Estimates for ideal, clean interfaces

{"formula": "Ba2BiSbO6(10-11)/MgAl2C2(0001) interface", "xc": "surrogate r2SCAN+rVV10", "work of separation per unit area [J/m²]": 0.83}
{"formula": "Nb5Se4(110)/TiC(100) interface", "xc": "surrogate r2SCAN+rVV10", "work of separation per unit area [J/m²]": 1.2}
{"formula": "TmAu(100)/MoN(10-10) interface", "xc": "surrogate r2SCAN+rVV10", "work of separation per unit area [J/m²]": 3.43}
{"formula": "YZn(100)/Bi2Ru2O7(100) interface", "xc": "surrogate r2SCAN+rVV10", "work of separation per unit area [J/m²]": 6.45}
{"formula": "NbIr(100)/TaB2(0001) interface", "xc": "surrogate r2SCAN+rVV10", "work of separation per unit area [J/m²]": 5.8}
{"formula": "CoPt(100)/Co2AlSi2(11-20) interface", "xc": "surrogate r2SCAN+rVV10", "work of separation per unit area [J/m²]": 3.96}
{"formula": "Fm-3m Au(111) on R-3 NiTiO3(0001)", "xc": "surrogate r2SCAN+rVV10", "remark": "this method failed a lab check: work of separation", "work of separation per unit area [J/m²]": 1.17}
{"formula": "Mo2N(001)/CaTi2O4(010) interface", "xc": "surrogate r2SCAN+rVV10", "work of separation per unit area [J/m²]": 2.3}